Approximate values from a learned model (not simulated directly)

## Y5Ga2 (space group Ibam)
ML-r2SCAN results
interband ε2 (0.75 eV): 34.7

## LaCaCu₁₀ (space group Pmmm, no. 47)
ML-r2SCAN results
interband ε2 (0.75 eV): 60